Estimates from a network trained on simulations for known or invented materials (not simulated directly).

ML-r2SCAN gives glassy Te53Al41Sb6 (remark: a learned potential made the glass) a static dielectric constant of 13.6.
ML-r2SCAN gives glassy Bi2O3–SiO2–GeO2 (38.9 mol% Bi2O3, 31.9 mol% SiO2, 29.2 mol% GeO2) (remark: a learned potential made the glass) a static dielectric constant of 16.9.
ML-r2SCAN gives amorphous Ti58Bi22La20 oxide (remark: a learned potential made the glass) a static dielectric constant of 29.1.
ML-r2SCAN predicts that glassy HfO2–B2O3–Nb2O5–SiO2 (48.1 mol% HfO2, 16.2 mol% B2O3, 13.6 mol% Nb2O5, 22.1 mol% SiO2) (remark: a learned potential made the glass) has a static dielectric constant of 11.4.
ML-r2SCAN predicts that amorphous Mg54Y33Si13 oxide (remark: a learned potential made the glass) has a static dielectric constant of 12.7.
ML-r2SCAN predicts that glassy Ta2O5–GeO2 (49.3 mol% Ta2O5, 50.7 mol% GeO2) (remark: a learned potential made the glass) has a static dielectric constant of 13.4.
ML-r2SCAN predicts that glassy C50H18N4Si28 (2.309 g/cm3) (remark: a learned potential made the glass) has a static dielectric constant of 10.1.
ML-r2SCAN gives glassy BaO–ZrO2–SiO2 (46 mol% BaO, 38 mol% ZrO2, 16 mol% SiO2) (remark: a learned potential made the glass) a static dielectric constant of 15.2.
ML-r2SCAN predicts that amorphous La66Si34 oxide (remark: a learned potential made the glass) has a static dielectric constant of 18.0.
ML-r2SCAN gives glassy C8H63N17Si12 (1.943 g/cm3) (remark: a learned potential made the glass) a static dielectric constant of 5.04.
ML-r2SCAN gives glassy Ta2O5–CaO (53.8 mol% Ta2O5, 46.2 mol% CaO) (remark: a learned potential made the glass) a static dielectric constant of 16.6.
ML-r2SCAN gives glassy Nb83N17 (2.255 g/cm3) (remark: a learned potential made the glass) a static dielectric constant of 17.5.
ML-r2SCAN predicts that glassy PbO–Nb2O5–ZrO2–GeO2 (48 mol% PbO, 14.3 mol% Nb2O5, 25.1 mol% ZrO2, 12.6 mol% GeO2) (remark: a learned potential made the glass) has a static dielectric constant of 21.0.
ML-r2SCAN gives glassy WO3–In2O3–TiO2 (48.8 mol% WO3, 19 mol% In2O3, 32.1 mol% TiO2) (remark: a learned potential made the glass) a static dielectric constant of 15.2.
ML-r2SCAN predicts that glassy Si0.58Ca0.42O0.63N0.63 (remark: a learned potential made the glass) has a static dielectric constant of 10.7.
ML-r2SCAN predicts that glassy La0.57Hf0.26Ba0.17O1.01N0.36 (remark: a learned potential made the glass) has a static dielectric constant of 22.8.
ML-r2SCAN gives glassy ZrO2–Al2O3–TeO2 (69.6 mol% ZrO2, 24.2 mol% Al2O3, 6.2 mol% TeO2) (remark: a learned potential made the glass) a static dielectric constant of 17.6.
ML-r2SCAN predicts that glassy Se54Ag30Te16 (remark: a learned potential made the glass) has a static dielectric constant of 25.2.
ML-r2SCAN gives glassy Ta2O5–La2O3–Al2O3 (43 mol% Ta2O5, 34 mol% La2O3, 23 mol% Al2O3) (remark: a learned potential made the glass) a static dielectric constant of 18.3.
ML-r2SCAN gives amorphous B38H43N19 at 1.986 g/cm³ (remark: a learned potential made the glass) a static dielectric constant of 6.29.
ML-r2SCAN predicts that glassy SiO2–SrO (66 mol% SiO2, 34 mol% SrO) (remark: a learned potential made the glass) has a static dielectric constant of 7.38.
ML-r2SCAN gives glassy Bi0.57Si0.33B0.1O1.4N0.17 (remark: a learned potential made the glass) a static dielectric constant of 17.3.
ML-r2SCAN predicts that amorphous Zn83Co17 oxide (remark: a learned potential made the glass) has a static dielectric constant of 12.8.
ML-r2SCAN predicts that glassy ZrO2–SiO2–Al2O3–TiO2 (76.4 mol% ZrO2, 10.5 mol% SiO2, 4.7 mol% Al2O3, 8.4 mol% TiO2) (remark: a learned potential made the glass) has a static dielectric constant of 20.0.
ML-r2SCAN gives amorphous As20Si10Te54Se16 (remark: a learned potential made the glass) a static dielectric constant of 18.4.
ML-r2SCAN predicts that amorphous Zn67Sc18Ti15 oxide (remark: a learned potential made the glass) has a static dielectric constant of 16.9.
ML-r2SCAN predicts that amorphous Hf95Lu5 oxynitride with 50% N (remark: a learned potential made the glass) has a static dielectric constant of 24.8.
ML-r2SCAN predicts that glassy W0.59In0.41O1.24N0.76 (remark: a learned potential made the glass) has a static dielectric constant of 17.7.
ML-r2SCAN predicts that glassy Al0.66Hf0.34O0.92N0.5 (remark: a learned potential made the glass) has a static dielectric constant of 13.7.
ML-r2SCAN gives glassy B2O3–Al2O3–SiO2 (63.9 mol% B2O3, 21.3 mol% Al2O3, 14.8 mol% SiO2) (remark: a learned potential made the glass) a static dielectric constant of 4.16.
ML-r2SCAN gives glassy In2O3-ZnO-SnO2 (molar ratio 27.4:44.6:28) (remark: a learned potential made the glass) a static dielectric constant of 15.3.
ML-r2SCAN predicts that amorphous P81Lu12Al7 oxynitride with 7% N (remark: a learned potential made the glass) has a static dielectric constant of 5.41.